formula	symmetry	system	theory	remark	result
rhombohedral Zr₂₀Y₁₇N₄₀	R3m, No. 160	-	ML-r²SCAN	-	energy of formation -1.91 eV per atom
rhombohedral lanthanum gallate	R3̄c, No. 167	absolute temperature 300 K	ML-r²SCAN	-	isotopically pure lattice thermal conductivity 3.6 W/(m K)
orthorhombic MnY₂GeTe₄	Pmn2₁, No. 31	-	ML-r2SCAN+rVV10	-	predicted band gap 0.57 eV
a-La₂O₃-Ta₂O₅-HfO₂-Al₂O₃ (molar ratio 55.5:20.9:18.2:5.5)	-	-	ML-r2SCAN with HSE06's shift	a learned potential made the glass; this method failed a lab check	predicted Tauc gap 5.17 eV